Surrogate-model predictions

{"compound": "4H-SiC", "space_group": "P63mc", "system": "Cl on Si's site next to interstitial N", "method": "ML-estimated HSE06", "remark": "shallow levels aren't counted", "(2-/1-) level's depth below the conduction band minimum [eV]": 0.1}
{"compound": "h-boron nitride", "system": "defect pair of a vacancy on the nitrogen sublattice and a strontium dopant on a boron site (VN–SrB)", "method": "surrogate HSE06", "remark": "shallow levels aren't counted", "(0/1+) level's depth below the conduction band minimum [eV]": 4.2}